Estimated by a model fitted to DFT

zinc-blende GaP (F-43m, no. 216), Re–Sc defect pair (Re_Ga–Sc_Ga) / surrogate HSE06 (remark: shallow levels aren't counted) / transition level below conduction band (0/-1): 0.35 eV
beta-Ga2O3 (C2/m), S on O's site next to Sr on Ga's site / ML-predicted HSE06 (remark: shallow levels aren't counted) / transition level below conduction band (+3/+1): 2.49 eV